At the ML-r²SCAN+rVV10 level, As2TeS6 (space group C2) shows an elastic constant (C33) of 30 GPa.
At the ML-DFT (r2SCAN) level, Ni₄Ru₂Sc₃ (space group C2/m) shows an elastic constant (C33) of 234 GPa.